Approximate values: calculated results with some random noise added.

We report the approximate HSE06 + spin-orbit coupling ΔE<sub>c</sub> (InSb relative to InAs<sub>0.1875</sub>Sb<sub>0.8125</sub>) for the InSb<sub>0.8125</sub>As<sub>0.1875</sub>/InSb heterojunction, (001) orientation, at the in-plane lattice constant of InAs<sub>0.1875</sub>Sb<sub>0.8125</sub> (remark: a layer has next to no gap) as 0.20 eV.
The approximate DFT-r2SCAN value of the (2+/+) thermodynamic transition level above the valence band edge for the complex formed by the Cu interstitial and a substitutional N impurity at the O site in baddeleyite-type HfO<sub>2</sub> is about 0.97 eV.
In this work, the electron SBH shift for Sn_Si at the a-Ti<sub>0.33</sub>Si<sub>0.67</sub>/Si contact (plane 5, site 4, 4 Si neighbours, sample 4) at the approximate r2SCAN (VASP, relaxed, force limit: 0.01, spin orbit: False) level is 0.03 eV.
In approximate DFT-r2SCAN, the lowest total energy found for defects 3.56 Å apart minus that of the nearest pair in the +1 charge state associated with the complex formed by an O-site vacancy and a substitutional Mg impurity at the Al site in alpha-Al<sub>2</sub>O<sub>3</sub> is 0.4 eV.
In approximate r2SCAN (VASP, relaxed), the segregation energy relative to the bulk associated with the Si<sub>0.5</sub>Ge<sub>0.5</sub>/amorphous Ti<sub>0.50</sub>(Si,Ge)0.50 interface (sample 17) with C in place of Si at site 1 of layer 2 (neighboring atoms: 2 Ge and 2 Si) is -0.11 eV.
In the case of the complex formed by a substitutional Mg impurity at the Ga site and a substitutional C impurity at the O site in monoclinic Ga<sub>2</sub>O<sub>3</sub> (remark: the host may rearrange around C_O–Mg_Ga(+1)), the (+/0) thermodynamic transition level above the valence band edge from approximate PBE0 is about 3.3 eV.
The approximate DFT-r2SCAN prediction for the segregation energy from bulk Si<sub>0.25</sub>Ge<sub>0.75</sub> of the Ge/Si<sub>0.25</sub>Ge<sub>0.75</sub>(001) heterojunction with an interfacial Ge or Si atom replaced by Ga (1.59×10¹⁴ per cm²) (remark: the alloy is an ordered stand-in) is about -0.1 eV.
In the approximate DFT-HSE06 description of interstitial C diffusion in In1 P1 (q=0, unpaired electrons: 2) (remark: If the spin changes on the way, to 0 unpaired electrons, the barrier in r2SCAN could be as low as 1.05 eV; If the spin changes on the way, to 0 unpaired electrons, the barrier in HSE06 could be as low as 1.12 eV), the migration barrier in all three dimensions is 1.43 eV.
For the segregation energy at the most favorable site for Ag alloyed with Rh (T = 900 K), the approximate DFT-r2SCAN value is about 0.06 eV.
Approximate DFT-r2SCAN puts the solute energy within In<sub>0.25</sub>Ga<sub>0.75</sub>N referenced to that within GaN for B_Ga or B_In at the In<sub>0.25</sub>Ga<sub>0.75</sub>N/GaN(0001) interface (2.85×10¹⁴ per cm²) at about -0.62 eV.
